Estimates, from a fitted model

Hg₂PbO₄ (RT): ML-estimated static dielectric constant = 11.7
Keep in mind that the ML-estimated bandgap of Nb₂Ag₃CuSe₁₂ is 0.8 electron volts.
Furthermore, TaSnTe2 exhibits an ML-estimated Debye temperature θ_D of 191 K.
One useful number: Mn₂Sb₉Pd₁₄ has an ML-estimated Debye temperature of 193 K.
Among its properties, Co₀.₈Ta₀.₈₁SbNi₀.₂ has an ML-estimated electrical resistivity of 972 μΩ·cm.
props['Rb4Zr3Se16']['ML-estimated volume per atom V₀'] = '29.7 Å³ per atom'
Specification: ML-estimated incompressibility of In₂Ir₂O₇, 220 gigapascals
entry: Rb2SnBr5.55I0.45 | ML-estimated energy gap | 2.93 electron volts